Machine-learning estimates, not calculations

formula & functional & remark & W_sep [J/m^2] \\
\hline
orthorhombic CuTe (001)/cubic NaBr (100) interface & estimated r2SCAN+rVV10 & this method failed a lab check: work of separation & 0.18 \\
hexagonal Ti (10-10)/orthorhombic CaSnO₃ (010) interface & estimated r2SCAN+rVV10 & this method failed a lab check: work of separation & 4.51 \\
hexagonal LiPd (0001)/hexagonal MgB₂ (10-11) interface & estimated r2SCAN+rVV10 & - & 2.72 \\
Im-3m W(110) on Pm-3m LaSn3(110) & estimated r2SCAN+rVV10 & - & 2.8 \\
hexagonal AuSn (10-11)/cubic ZrRu (100) interface & estimated r2SCAN+rVV10 & - & 3.27 \\
cubic NbC (100)/cubic V (100) interface & estimated r2SCAN+rVV10 & - & 3.79 \\
Pm-3m BaNbO3(100) on Pm-3m KTaO3(100) & estimated r2SCAN+rVV10 & this method failed a lab check: work of separation & 1.36 \\
R-3m AgScO2(0001) on P-31m BaSb2O6(11-20) & estimated r2SCAN+rVV10 & - & 0.91 \\
cubic TiIr₃ (111)/cubic Al (111) interface & estimated r2SCAN+rVV10 & - & 5.26 \\
P63/mmc Mg(10-11) on Fddd TiSi2(111) & estimated r2SCAN+rVV10 & - & 1.6 \\
cubic TiRe (110)/tetragonal V₃S (100) interface & estimated r2SCAN+rVV10 & - & 4.74 \\
hexagonal Mg (10-10)/cubic TaIr₃ (111) interface & estimated r2SCAN+rVV10 & - & 3.09 \\
hexagonal WC (11-20)/hexagonal Pd₂Si (0001) interface & estimated r2SCAN+rVV10 & - & 3.64 \\
Immm CsO(011) on I4/mmm Ba2ZrO4(001) & estimated r2SCAN+rVV10 & - & 0.2 \\
cubic K₂Se (111)/tetragonal Ag₄SiO₄ (110) interface & estimated r2SCAN+rVV10 & - & 1.04 \\
orthorhombic Ti₆Ge₅ (011)/cubic ScPt (110) interface & estimated r2SCAN+rVV10 & - & 2.36 \\